Estimated by a model fitted to DFT

## alpha-quartz SiO2, 1NN complex of a vacant O site with Br substituting for O
surrogate HSE06 results
energy released by the reaction Br_O(+1) + v_O(+2) → Br_O–v_O(+3): -0.9 eV

## cubic GaAs, Mn on Ga's site next to N on As's site
surrogate HSE06 results
binding energy (positive if they attract) (between neutral defects): 0.37 eV

## hexagonal La2O3, Al on La's site next to Te on O's site
surrogate HSE06 results
E_B (neutral): 1.29 eV

## quartz-type GeO2, Zr-on-Ge substitution as a nearest neighbour of an extra Ni atom between lattice sites
surrogate HSE06 results
pair binding energy for a Fermi level at the host's own trapped hole's level: 0.14 eV